Surrogate-model predictions

{"compound": "Fm-3m Co2FeAl(100) on Pm-3m CoGa(111)", "method": "estimated r²SCAN+rVV10", "W_sep [J/m2]": 3.9}
{"compound": "Pnma CaTiO3(100) on I-42d AgInSe2(101)", "method": "estimated r²SCAN+rVV10", "W_sep [J/m2]": 0.52}
{"compound": "Pm-3m KMgF3(100) on I-4 Cu2ZnSnSe4(100)", "method": "estimated r²SCAN+rVV10", "W_sep [J/m2]": 0.22}
{"compound": "P63/mmc Ti(10-10) on Fm-3m YP(100)", "method": "estimated r²SCAN+rVV10", "W_sep [J/m2]": 2.48}
{"compound": "Y3Ge4(001) on PrH2(110)", "method": "estimated r²SCAN+rVV10", "W_sep [J/m2]": 1.66}
{"compound": "Cr3C2(101) on In(101)", "method": "estimated r²SCAN+rVV10", "W_sep [J/m2]": 2.21}
{"compound": "Ti5Si3(10-10) on Sr2GeSe4(010)", "method": "estimated r²SCAN+rVV10", "remark": "this method failed a lab check: work of separation", "W_sep [J/m2]": 2.29}
{"compound": "I4/mcm Cr5B3(112) on Cmcm YGe3(010)", "method": "estimated r²SCAN+rVV10", "W_sep [J/m2]": 3.41}
{"compound": "P63/mmc Cr2AlC(0001) on C2/m Ca3V2O8(100)", "method": "estimated r²SCAN+rVV10", "remark": "this method failed a lab check: work of separation", "W_sep [J/m2]": 1.43}
{"compound": "P-3m1 PdTe2(0001) on Im-3m Ta(100)", "method": "estimated r²SCAN+rVV10", "W_sep [J/m2]": 2.86}
{"compound": "Mo(110) on AuSn(10-10)", "method": "estimated r²SCAN+rVV10", "W_sep [J/m2]": 2.85}
{"compound": "Im-3m Fe(110) on Pnma Ni2Si(001)", "method": "estimated r²SCAN+rVV10", "W_sep [J/m2]": 4.21}